Values estimated by a neural network for known or invented materials

ML-r²SCAN shifted to the HSE06 gap predicts that Be5TeS4 in I41/a has a refractive index at 589 nm (across c) of 2.4.

ML-r²SCAN+U shifted to the HSE06 gap gives SrBaTiP3O12 in R3 a refractive index at 589 nm (across c) of 1.7.